Q: What does ML-r2SCAN+rVV10 give for CuPd(110)/Ta-terminated Ta$_{2}$AlC(0001) (211 MAX structure) (remark: this method failed a lab check)?
A: The work of separation is 4.96 J/m².

Task: estimate the ML-r2SCAN+rVV10 result for Tl(0001)/TiSi(001) (FeB structure) (remark: this method failed a lab check).
Answer: work of separation 1.27 J/m²

Task: estimate the ML-r2SCAN+rVV10 result for Cu$_{3}$Au(111)/NiSi(210) (MnP structure) (remark: this method failed a lab check).
Answer: work of separation 2.86 J/m²

Q: What does ML-r2SCAN+rVV10 give for Pd(111)/Ni$_{2}$B(101) (CuAl2 structure) (remark: this method failed a lab check)?
A: The work of separation is 4.07 J/m².

Task: estimate the ML-r2SCAN+rVV10 result for Zn(0001) on ReO3(110) (rhenium trioxide structure) (remark: this method failed a lab check).
Answer: work of separation 0.59 J/m²

Q: What does ML-r2SCAN+rVV10 give for Cu(001)/Y$_{2}$Si$_{2}$O$_{7}$(110) (thortveitite structure) (remark: this method failed a lab check)?
A: The work of separation is 0.96 J/m².

Task: estimate the ML-r2SCAN+rVV10 result for Ta(110)/Mo$_{2}$N(101) (anti-anatase structure) (remark: this method failed a lab check).
Answer: work of separation 4.91 J/m²

Q: What does ML-r2SCAN+rVV10 give for Cu(001)/Li$_{2}$O(111) (antifluorite structure) (remark: this method failed a lab check)?
A: The work of separation is 0.67 J/m².

Q: What does ML-r2SCAN+rVV10 give for Ag(111)/MoC(10$\bar{1}$1) (tungsten carbide structure) (remark: this method failed a lab check)?
A: The work of separation is 2.33 J/m².

Q: What does ML-r2SCAN+rVV10 give for Ba(110) on TiB(101) (FeB structure) (remark: this method failed a lab check)?
A: The work of separation is 1.92 J/m².

Q: What does ML-r2SCAN+rVV10 give for Co(0001)/B-terminated VB$_{2}$(0001) (aluminium diboride structure) (remark: this method failed a lab check)?
A: The work of separation is 4.49 J/m².

Task: estimate the ML-r2SCAN+rVV10 result for Rh(001)/Ca-terminated CaTiO$_{3}$(010) (orthorhombic perovskite structure) (remark: this method failed a lab check).
Answer: work of separation 1.36 J/m²

Task: estimate the ML-r2SCAN+rVV10 result for Pd(001)/PdSi(011) (MnP structure) (remark: this method failed a lab check).
Answer: work of separation 4.03 J/m²

Q: What does ML-r2SCAN+rVV10 give for Na(110)/CaSnO$_{3}$(001) (orthorhombic perovskite structure) (remark: this method failed a lab check)?
A: The work of separation is 1.36 J/m².

Q: What does ML-r2SCAN+rVV10 give for Ta(110)/TiSi(210) (FeB structure) (remark: this method failed a lab check)?
A: The work of separation is 4.02 J/m².

Q: What does ML-r2SCAN+rVV10 give for CuAu(101)/Ta-terminated TaN(10$\bar{1}$1) (tungsten carbide structure) (remark: this method failed a lab check)?
A: The work of separation is 3.59 J/m².